Estimates only: a machine-learned model predicted what each named method would give, and no value below is a calculation or measurement. Some random noise has been added.

Q: What is the estimated r²SCAN relaxed separation work (lower of the values for leaving the impurity on the film or on the substrate) for La(111) on rock salt-type TiN(001) with 1.2e15 atoms/cm² of O trapped beneath the film (remark: not checked against measurements)? A: 0.9 J m⁻².
At the estimated r²SCAN level, the interfacial dopant segregation energy for B on the Si sublattice in the interfacial region of amorphous Ta0.7Ga0.3O2.2/Si(001) (remark: an idealized interface; a learned potential made the glass) is about -0.1 eV.
Property: energy of segregation (dopant at the optimal interface site minus dopant in the semiconductor); system: the F interstitial at the buried interface of Ti3Pd5-covered Si(110) (remark: an idealized interface); estimated r²SCAN value: -0.80 eV.
For the MgZnV cluster in germanium, the total neutral-cluster binding energy at the estimated HSE06 level of theory is 2.9 eV.
For Sb(0001) in contact with Hf-terminated aluminium diboride-type HfB2(0001) across an interface containing C at a dose of 9.8e14 cm^-2 (remark: this method has passed no lab check, and failed one on pairs that react), we find the estimated r2SCAN+rVV10 film-substrate work of separation (including relaxation, with the impurity remaining on the surface where it is more stable) to be 0.8 J m⁻².
The estimated r²SCAN result for the dopant segregation energy (positive if the dopant prefers the semiconductor interior to every interface site) of N occupying one Si site at the interface of TiOs on Si(111) (remark: an idealized interface) is about -3.3 eV.
The estimated r2SCAN+rVV10 relaxed interfacial work of separation for Au(001) on rock salt-type NaF(001) with 6.7 B atoms per square nanometre trapped beneath the film (remark: this method failed a lab check: a work of adhesion's change between two substrates) is 0.72 J m⁻².
At the estimated HSE06 level, the E_bind (energy released on pairing) for neutral defects for Se on O's site next to interstitial Co in rutile TiO2 (P42/mnm) is 0.3 eV.
Evaluating the complex binding energy for neutral pair from neutral constituents (energy cost of separating the pair) for a complex of Ti at an interstitial site and Zn at an interstitial site in diamond-cubic germanium (Fd3̄m) with estimated HSE06 gives 1.32 eV.
Q: What is the estimated r²SCAN film-substrate work of separation (including relaxation, with the impurity remaining on the surface where it is more stable) for Re(0001) in contact with wurtzite-type ZnO(10-10) across an interface containing O at a coverage of 2/3 ML (remark: not checked against measurements)? A: 0.6 J m⁻².
